# Values estimated by a neural network for real and hypothetical materials (not calculations)

Si1−xGex (x = 0.90625)/Si1−xGex (x = 0.53125) heterojunction grown on Si0.15625Ge0.84375(001) by ML-HSE06 + SOC (remark: this method failed a lab check) -> CBO (Si0.46875Ge0.53125 − Si0.09375Ge0.90625) -0.3 eV
InxGa1−xAs (x = 0.9375)/AlAs1−xSbx (x = 0.75) heterojunction grown on GaSb(001) by ML-HSE06 + SOC (remark: this method failed a lab check) -> CBO (AlAs0.25Sb0.75 − In0.9375Ga0.0625As) 1.2 eV
In0.25Al0.3125Ga0.4375As/InAs on InP(110) by ML-HSE06 + SOC (remark: this method failed a lab check) -> CBO (InAs − In0.25Al0.3125Ga0.4375As) -0.4 eV
Si0.46875Ge0.5Sn0.03125/InxAl1−xP (x = 0.625) heterojunction grown on GaAs(001) by ML-HSE06 + SOC (remark: this method failed a lab check) -> CBO (In0.625Al0.375P − Si0.46875Ge0.5Sn0.03125) 0.4 eV